{"formula": "Pb4As2S6BrCl", "sg": "Pmn2_1", "xc": "ML-r2SCAN+rVV10", "electron effective mass [m_e]": 0.73}